Machine-learning estimates, not calculations

When a tellurium–iodine defect pair (TeO–IO) in anatase (titanium dioxide) is calculated with ML-predicted HSE (remark: shallow levels aren't counted), the E_CBM - E(+5/+3) is 2.11 eV.

We ran ML-HSE on Li on In's site next to N on O's site in bixbyite In2O3 in Ia-3 (remark: shallow levels aren't counted) and found that its E_CBM - E(+3/+1) is 1.13 eV.

When a cobalt–germanium defect pair (Co_{i}–Ge_{Si}) in zircon-type hafnium silicate is calculated with estimated HSE (remark: shallow levels aren't counted), the E_CBM - E(−2/−3) is 0.44 eV.

We ran ML-estimated HSE on Be on B's site next to Ti on B's site in cubic BAs in F-43m (remark: shallow levels aren't counted) and found that its E_CBM - E(0/−1) is 0.31 eV.

We ran ML-predicted HSE on a vacancy–manganese defect pair (VGe–MnGe) in hexagonal germanium dioxide (remark: shallow levels aren't counted) and found that its E_CBM - E(−1/−2) is 1.28 eV.

We ran ML-estimated HSE on a manganese–silver defect pair (Mn_{i}–Ag_{Si}) in Si (silicon) (remark: shallow levels aren't counted) and found that its E_CBM - E(0/−1) is 0.17 eV.

We ran ML-estimated HSE on a vacancy–copper defect pair (VGa–CuIn) in CuAu-I ordered In0.5Ga0.5As in P-4m2 (alloy in an ordered configuration) (remark: shallow levels aren't counted) and found that its E_CBM - E(−1/−2) is 0.21 eV.

We ran estimated HSE on a magnesium–carbon defect pair (MgB–CN) in zinc-blende boron nitride (remark: shallow levels aren't counted) and found that its E_CBM - E(0/−1) is 4.13 eV.

We ran surrogate HSE on a vacancy of O next to interstitial Co in monoclinic ZrO2 in P21/c (remark: shallow levels aren't counted) and found that its E_CBM - E(+3/+2) is 1.88 eV.

We ran ML-predicted HSE on a lithium–arsenic defect pair (Li_{i}–As_{Ga}) in GaAs (gallium arsenide) (remark: shallow levels aren't counted) and found that its E_CBM - E(+3/+2) is 1.27 eV.

When a vacancy–gallium defect pair (VZn–GaZn) in ZnTe (zinc telluride) is calculated with surrogate HSE (remark: shallow levels aren't counted), the E_CBM - E(0/−1) is 2.03 eV.

When Ca on Sn's site next to K on Sn's site in rutile SnO2 in P42/mnm is calculated with ML-HSE (remark: shallow levels aren't counted), the E_CBM - E(0/−1) is 1.94 eV.

When Ge on W's site next to Mg on W's site in 2H-WS2 in P63/mmc is calculated with estimated HSE (remark: shallow levels aren't counted), the E_CBM - E(−2/−3) is 0.19 eV.

We ran ML-predicted HSE on a potassium–phosphorus defect pair (K_{i}–P_{Be}) in wurtzite beryllium oxide (remark: shallow levels aren't counted) and found that its E_CBM - E(−2/−4) is 0.15 eV.

When a phosphorus–silver defect pair (PSi–AgSi) in quartz (silica) in P3221 is calculated with ML-HSE (remark: shallow levels aren't counted), the E_CBM - E(0/−1) is 5.3 eV.

We ran estimated HSE on Si on C's site next to interstitial Fe in 4H-SiC in P63mc (remark: shallow levels aren't counted) and found that its E_CBM - E(+3/+2) is 3.06 eV.